{"compound": "film of NdB6(111) on InN(11-20)", "method": "ML-r²SCAN+rVV10", "remark": "this method failed a lab check", "work per unit area to separate the interface into two free surfaces [J m-2]": 1.8}
{"compound": "film of Ca3VN3(010) on GaPO4(0001)", "method": "ML-r²SCAN+rVV10", "remark": "this method failed a lab check", "work per unit area to separate the interface into two free surfaces [J m-2]": 2.7}